Rough figures, taken from calculations and perturbed at random

| Crystal | Space group | System | Functional | Remark | Result |
|---|---|---|---|---|---|
| HfO2 | - | F_O–V_O complex with charge +3, monoclinic | approximate HSE06 | The guest and the vacancy have formal charges of one sign, so they may repel, and be kept together only by the definition | kinetic barrier to long-range diffusion (within the (1 0 0) plane) 1.52 eV |
| monoclinic ZrO2 | - | nearest-neighbor pair of a V_O vacancy and lanthanum in place of one zirconium atom | approximate HSE06 | - | E_B (neutral) 4.38 eV |
| silicon | - | Sn on the Si sublattice as a nearest neighbour of Zn at a site normally held by Si | approximate HSE06 | - | binding energy for Sn_Si(0) + Zn_Si(-2) → Sn_Si–Zn_Si(-2) 0.08 eV |
| alpha-quartz SiO2 | P3221 | O vacancy in the first coordination shell of the Si monovacancy | approximate HSE06 | - | binding energy (positive if they attract) (v_O(0) + v_Si(-1) → v_O–v_Si(-1)) 5.88 eV |
| bulk 2H-WSe2 | - | interstitial Ru atoms in charge state 0, unpaired electrons: 2 | approximate r2SCAN | - | migration barrier (within the (0 0 1) plane) 0.53 eV |
| GeO2 | P3121 | H_i carrying total charge +1, α-quartz | approximate r2SCAN | - | diffusion barrier (in all three dimensions) 0.23 eV |
| α-Al2O3 | - | nearest-neighbor pair of an Y atom occupying an Al site and La at an Al site | approximate HSE06 | - | transition level above valence band (+1/0) 0.79 eV |
| Si2N2O | Cmc21 | P_Si substitution beside F substituting for O | approximate HSE06 | - | +1/0 transition level relative to the CBM (downward) 4.13 eV |
| β-Ga2O3 | - | Al_Ga-Al_Ga pair | approximate HSE06 | - | charge-neutral pair binding energy 0.4 eV |
| SiGe, ordered as zinc blende (the real alloy is random) | - | nearest-neighbor pair of tin on the germanium site and substitutional gallium on the silicon sublattice | approximate HSE06 | Sn_Ge(0) can rearrange into a lower defect | binding energy with pair and constituents neutral -0.09 eV |
| litharge-type SnO | - | F_O-V_O complex | approximate HSE06 | - | energy released by the reaction F_O(+1) + v_O(0) → F_O–v_O(+1) -0.1 eV |
| TiO2 | - | N_O–V_O complex in the +1 charge state, rutile | approximate HSE06 | The test that the top is a first-order saddle didn't settle | migration energy (in all three dimensions) 1.13 eV |